orthorhombic SiS2 (Ibam), N at the S position (NS)
functional: ML-HSE06
remark: further charges may be stable
(-/0) level relative to the valence band maximum: 1.4 eV

orthorhombic Y2TiO5 (Pnma), Cr at the Ti position (CrTi)
functional: ML-DD-RSH-CAM
remark: further charges may be stable
(-/0) level relative to the valence band maximum: 3.1 eV

monoclinic BaFe2S3 (Pm), Al at the Ba position (AlBa)
functional: ML-r2SCAN+rVV10 with HSE06 band edges
remark: further charges may be stable
(-/0) level relative to the valence band maximum: 1.5 eV

tetragonal KGaGeSe4 (I-4), K vacancy defect (VK)
functional: ML-HSE06
remark: further charges may be stable
(-/0) level relative to the valence band maximum: 0.4 eV

monoclinic BeZnS2 (Cm), Zn vacancy defect (VZn)
functional: ML-HSE06
remark: further charges may be stable
(-/0) level relative to the valence band maximum: 0.8 eV

monoclinic BaB2Se4 (Cc), Na at the Ba position (NaBa)
functional: ML-r2SCAN+rVV10 with HSE06 band edges
remark: further charges may be stable
(-/0) level relative to the valence band maximum: 0.6 eV

orthorhombic Cu2SiSeS2 (Imm2), antisite Cu on the Si sublattice (CuSi)
functional: ML-HSE06
remark: further charges may be stable
(-/0) level relative to the valence band maximum: 0.2 eV

SrMoO4 (I41/a), N on O's site
functional: ML-HSE06
remark: further charges may be stable
(-/0) level relative to the valence band maximum: 2.4 eV

orthorhombic LaVO4 (Cmcm), antisite vanadium on the La sublattice
functional: ML-HSE06
remark: further charges may be stable
(-/0) level relative to the valence band maximum: 3.6 eV

orthorhombic Cu2HgSiSe4 (Pmn21), Sb at the Se position (SbSe)
functional: ML-DD-RSH-CAM
remark: further charges may be stable
(-/0) level relative to the valence band maximum: 0.9 eV

orthorhombic PbHg2F6 (Cmce), F self-interstitial (F_i)
functional: ML-r2SCAN with HSE06 band edges
remark: further charges may be stable
(-/0) level relative to the valence band maximum: 1.1 eV

rhombohedral InAl2As3 (R-3), As vacancy defect (VAs)
functional: ML-r2SCAN+rVV10 with HSE06 band edges
remark: further charges may be stable
(-/0) level relative to the valence band maximum: 1.1 eV